{"compound": "Hf3Ni2S6", "space_group": "P-1", "method": "ML-r2SCAN", "compression modulus [GPa]": 84}
{"compound": "ZnAuPt", "space_group": "P2/m", "method": "ML-r2SCAN", "mean linear CTE at room temperature [10⁻⁶/K]": 13.9}
{"compound": "cubic PbTe(100) on top of orthorhombic RuGa2(001)", "method": "ML-r2SCAN+rVV10 with HSE06 band edges", "valence band offset (PbTe relative to RuGa2) [eV]": -0.89}
{"compound": "V6MgSi", "space_group": "Pm-3", "system": "(110) surface", "method": "ML-r2SCAN", "H adsorption energy (r2SCAN) [eV]": -1.11}
{"compound": "amorphous C0.54Si0.38H0.08 (mass density 1.958 g cm⁻³)", "method": "ML-r2SCAN+rVV10", "remark": "a learned potential made the glass", "formation energy [eV per atom]": 0.39}
{"compound": "Co2K6O7", "space_group": "P21/c", "system": "cobalt–potassium anti-site defect pair, charge: 0", "method": "ML-r2SCAN", "site-exchange energy for two neighboring atoms [eV]": 2.46}
{"compound": "CuNi3Pt4", "space_group": "I4/mmm", "system": "(001) surface", "method": "ML-r2SCAN", "surface energy per unit area [J m-2]": 2.14}
{"compound": "YNi on an AlN(10-10) substrate", "method": "ML-r2SCAN", "specific interface energy γi [J m-2]": 1.21}
{"compound": "CrB-type TaB(010)/monoclinic NbSb2(10-1) stack", "method": "ML-r2SCAN+rVV10", "remark": "this method failed a lab check", "work of separation [J m-2]": 3.00}
{"compound": "SnBeAsP", "space_group": "Cc", "system": "T = 300 K", "method": "ML-r2SCAN", "lattice contribution to thermal conductivity in the isotopically pure limit [W m-1 K-1]": 29.6}
{"compound": "AlNaGe2Se4", "space_group": "P21/c", "method": "ML-r2SCAN+D4", "predicted energy gap [eV]": 1.68}
{"compound": "MoN on a diamond(100) substrate", "method": "ML-r2SCAN", "specific interface energy γi [J m-2]": 0.99}
{"compound": "O-terminated PtCoO2(01−11)–Pb(111) interface", "method": "ML-r2SCAN+rVV10", "remark": "this method failed a lab check", "work of separation [J m-2]": 1.54}
{"compound": "MoN on a BP(001) substrate", "method": "ML-r2SCAN", "specific interface energy γi [J m-2]": -2.31}
{"compound": "a-Al2O3 covered by crystalline W3Lu", "method": "ML-r2SCAN", "remark": "a learned potential made the glass", "unrelaxed work of adhesion [J m-2]": 3.59}
{"compound": "Cu2MgSiSe2S2", "space_group": "P-1", "system": "P on Si's site", "method": "ML-r2SCAN with HSE06 band edges", "remark": "further charges may be stable", "ε(+1/0) − Ev [eV]": 1.35}